{"formula": "Ge₁₅H₁₆FY₃O₄", "sg": "#2", "xc": "ML-r2SCAN+rVV10 shifted to the HSE06 gap", "birefringence Δn at 589 nm": 0.6}
{"formula": "Fe₄Cr₁₂Mg₃As₆O₅₄", "sg": "#12", "xc": "ML-r2SCAN+U shifted to the HSE06 gap", "birefringence Δn at 589 nm": 0.3}
{"formula": "AlNdGe₂O₇", "sg": "#14", "xc": "ML-r2SCAN shifted to the HSE06 gap", "birefringence Δn at 589 nm": 0.04}
{"formula": "TcPb₂F₈", "sg": "#12", "xc": "ML-r2SCAN shifted to the HSE06 gap", "birefringence Δn at 589 nm": 0.05}
{"formula": "Cs₃AuP₂O₈", "sg": "#164", "xc": "ML-r2SCAN shifted to the HSE06 gap + spin-orbit coupling", "birefringence Δn at 589 nm": 0.13}
{"formula": "Na2KAsO4", "sg": "P21", "xc": "ML-r2SCAN shifted to the HSE06 gap", "birefringence Δn at 589 nm": 0.009}
{"formula": "Y₂Ra₂O₅", "sg": "#11", "xc": "ML-r2SCAN shifted to the HSE06 gap", "birefringence Δn at 589 nm": 0.04}
{"formula": "C₁₄H₁₂CuN₈S₂", "sg": "#15", "xc": "ML-r2SCAN+rVV10 shifted to the HSE06 gap", "birefringence Δn at 589 nm": 0.3}